Surrogate-model predictions

Compound  Functional  Remark  W<sub>sep</sub> [J/m²]
hexagonal YB<sub>2</sub>(10-11)/rutile CoF<sub>2</sub>(100) junction  ML-r²SCAN+rVV10  this method failed a lab check: work of separation  2.64
tetragonal TaP(001)/tetragonal Zr<sub>2</sub>Si(101) junction  ML-r²SCAN+rVV10  -  4.42